Learned estimates of DFT results.

## orthorhombic RuPd4As in Pmmm
ML-r2SCAN results
enthalpy of formation: -0.09 eV per atom

## monoclinic CsY14Mg7NbTe30 in Cc, Mg vacancy (V_{Mg})
ML-r2SCAN with HSE06 band edges results
remark: further charges may be stable
transition level ε(+/0) measured from the VBM: 0.23 eV